# Predictions of a model fitted to DFT

crystal, symmetry, system, theory, remark, result
Cr3ZnN(010), Cmcm, -, ML-r2SCAN+rVV10, -, E_vac − E_F 4.5 eV
Hf8O21, P4_2/mmc, -, ML-r2SCAN+U, -, m_h* 2.5 m_0
melt-quenched amorphous (HfO2)0.758(Ga2O3)0.205(Y2O3)0.037, -, -, ML-r2SCAN+rVV10, a learned potential made the glass, Young's modulus 135 GPa
ScCuSi2Ni3, R-3, -, ML-r2SCAN, -, predicted band gap E_g 0.0 eV
K14As2O3N6, P-3, -, ML-HSE06, -, predicted band gap E_g 1.5 eV
Y14TaSe6O20, Pca21, -, ML-r2SCAN, -, m_h* 4 m_0
Ti2Fe3Ge, P63/mmc, (10-12) surface, ML-r2SCAN, -, surface energy γ 2.4 J m⁻²
La2RhPt, P2_1/m, -, ML-r2SCAN, -, compression modulus 84 GPa
orthorhombic Mo2C (010)/cubic MgS (100) interface, -, -, ML-r2SCAN+rVV10, this method failed a lab check, W_sep 1.8 J m⁻²
KCr3Cl6, P21/c, -, ML-HSE06, -, predicted band gap E_g 2.1 eV
Re2Co3Al, Cm, -, ML-r2SCAN, -, predicted band gap E_g 0.0 eV
Ac2MgHfO6, Cmc2_1, -, ML-HSE06, -, predicted band gap E_g 5.4 eV
fcc Au (100) deposited on cubic TiNiSn (110), -, -, ML-r2SCAN+rVV10 with HSE06 band edges, this method failed a lab check, Schottky barrier Φ_n 0.1 eV
CdO3, P2/c, -, ML-PBEsol, -, predicted band gap E_g 0.8 eV
Ac4Mg2Si2SnS2N10, P-1, at T = 300 K, ML-r2SCAN, -, lattice thermal conductivity without isotope scattering 2.6 W/(m·K)
Na2LaAcTe4, P2/m, -, ML-r2SCAN+rVV10, -, m_h* 1.0 m_0